In place of calculations or measurements, all entries below give a machine-learned model's estimate of what the named method would yield. Some random noise has been added.

The ML-predicted HSE06 functional places the pairwise binding energy for substitutional Ga directly beside a substitutional Ti atom in Ge (Fd-3m) (remark: all defects neutral) at about 0.0 eV.
The predicted attachment energy (one extra neutral interstitial joining a neutral cluster, positive if bound) for silicon containing the Co interstitial attached to the dopant-decorated vacancy AlV, using ML-predicted HSE06, is 3.13 eV.
With ML-predicted HSE06, the incremental binding energy (separate cluster and interstitial minus the combined complex, all neutral) for the complex formed when the C interstitial joins the Be4V complex in Ge is 3.8 eV.
The short answer is that the ML-predicted HSE06 incremental binding energy (separate cluster and interstitial minus the combined complex, all neutral) for one Ti atom in an interstitial position attached to a vacancy decorated with four Si on adjacent substitutional sites in Ge (Fd-3m) is 3.4 eV.
Next is the defect in Si made by adding B at an interstitial site to a cluster of one As substituted next to a vacancy, where ML-predicted HSE06 puts the neutral-interstitial binding energy at 6.7 eV.
